Estimated by a model fitted to DFT

Within ML-predicted HSE06 hybrid DFT, the Ti_Mg-Br_O associate in MgO (magnesium oxide) (remark: shallow levels aren't counted) is found to have a (+3/+2) thermodynamic transition level above the valence band edge of 2.61 eV. Within ML-estimated HSE06 hybrid DFT, the Fe_i-Be_Ga associate in GaSb (gallium antimonide) (remark: shallow levels aren't counted) is found to have an acceptor ionization energy (0/-1) of 0.56 eV. Within ML-HSE06 hybrid DFT, the N_O-La_Ti associate in anatase (titanium dioxide) (remark: shallow levels aren't counted) is found to have a (+4/+1) thermodynamic transition level above the valence band edge of 2.25 eV. Within ML-estimated HSE06 hybrid DFT, the I_O-As_O associate in alpha-quartz silica [P3221, #154] (remark: shallow levels aren't counted) is found to have a (+3/+2) thermodynamic transition level above the valence band edge of 0.34 eV. The Co_i-Al_Ga associate in GaN (gallium nitride) was studied in surrogate HSE06 hybrid DFT (remark: shallow levels aren't counted), where its (+3/+2) thermodynamic transition level above the valence band edge equals 0.08 eV. Within ML-estimated HSE06 hybrid DFT, W migration by the interstitial mechanism in InP [F-43m] (zinc-blende, charge +2) is found to have a migration barrier of 1.44 eV. The Zn_Ge-N_O associate in quartz-type germanium dioxide was studied in surrogate HSE06 hybrid DFT, where its E_bind for neutral pair from neutral constituents (> 0 is attractive) equals 2.36 eV. The O_i-Sr_Zr associate in baddeleyite (zirconia) was studied in ML-predicted HSE06 hybrid DFT (remark: shallow levels aren't counted), where its (0/-2) thermodynamic transition level above the valence band edge equals 1.72 eV. Within surrogate HSE06 hybrid DFT, the Ca_Sn-Ag_Sn associate in rutile tin dioxide is found to have an E_bind for Ag_Sn^× + Ca_Sn′ ⇌ (Ag_Sn–Ca_Sn)′ (> 0 is attractive) of 1.28 eV. Within ML-predicted HSE06 hybrid DFT, P on Ca's site next to P on Ca's site in CaF2 [Fm-3m] is found to have an E_bind for P_Ca′′′ + P_Ca′ ⇌ (P_Ca–P_Ca)′′′′ (> 0 is attractive) of 1.95 eV. Within ML-predicted HSE06 hybrid DFT, W on Al's site next to interstitial Li in zinc-blende AlAs [F-43m] is found to have an E_bind for neutral pair from neutral constituents (> 0 is attractive) of 0.92 eV. Li on Si's site next to a vacancy of Si in beta-Si3N4 [P63/m] was studied in ML-HSE06 hybrid DFT (remark: shallow levels aren't counted), where its (-2/-3) thermodynamic transition level above the valence band edge equals 2.42 eV.